Surrogate-model predictions for materials that may not exist

[ML-r2SCAN+rVV10] Zn2CdMn2Se5 (#119): mean lattice thermal conductivity with one isotope of each element at 300 K by the Boltzmann equation in r2SCAN = 6.4 W/(m K)
[ML-r²SCAN] BaTaP2O8 (#12), temperature: 300: mean lattice thermal conductivity with one isotope of each element at 300 K by the Boltzmann equation in r2SCAN = 1.50 W/(m K)